Estimates, from a fitted model

For each compound: ML-estimated band gap energy [eV]; ML-estimated enthalpy of formation from the elements [eV/atom]; ML-estimated bulk modulus [gigapascals]; ML-estimated mean atomic volume [Å³]
Sb12Sn0.96Pb0.04O20 3.25 -1.5 40.7 16.3
TlCs3Br6 2.41 -1.5 11.8 41
Cu3Ta2O8 2.53 -2.0 89 11.9
tetragonal AgIn0.52Ga0.48S2 (No. 122) 2.22 -0.58 58 23
FeCa2TeO6 2.37 -2.3 165 11.7
Be2.82Mn0.18P2 1.39 -0.49 98 12.9
Cs0.4K0.6Tl0.9Br3 2.21 -1.2 12.5 37
EuSbO2P 1.18 -2.2 55 18.5
Ba2GdSe5Al 2.57 -2.0 43.5 29
Sc2CeSi3N7 3.10 -1.7 185 11.6
TbBi3S6 0.92 -0.8 49.9 25
Pb0.92Sr0.08S 0.77 -0.63 52 26
Nb2SrP2O11 3.46 -2.9 65 13.4
Li0.95Ag0.05GaSe2 3.07 -1.0 43.3 23
BaTi0.7Zr0.3S3 0.70 -2.0 64 24
Ge0.46Sn0.54O2 3.96 -2.0 223 10.7
InAg1.75Sb5.75Se9.9Te1.1 0.88 -0.26 36.5 27
BaRbAsS4 2.93 -1.2 20.7 29
SrMg2P2 2.09 -1.1 55 23
Na5Si2AgS7 3.19 -1.1 31.1 22
Ca0.06Eu0.94H2 1.81 -0.69 38.7 14.2
CrI2.92O0.08 0.89 -0.59 17.9 33
RbAs0.2Bi1.8 0.07 -0.36 27.3 38
SnRb2H6O6 4.91 -1.5 34.7 11.4
PrYbS3 1.74 -2.3 80 23
Ca3Te0.4Se0.6O6 3.96 -2.6 115 13.0
RbAlTe2 2.61 -1.0 16.4 36
AlSc2SmBa2Te8 1.01 -1.5 35.2 33
I-42d AgInGa0.3S1.7 1.58 -0.49 55 22
Eu2Hg3B8O18 3.57 -2.5 117 11.0
Be3B2Si6O18 8.88 -3.1 141 11.1
In2V6GdBrO19 2.50 -2.4 59 15.6